# ML estimates for materials that may not exist (not simulated directly)

Crystal; Symmetry; Method; αs (opaque sample) [%]
Sc5La3Se8; R-3m; ML-r2SCAN+rVV10; 40.1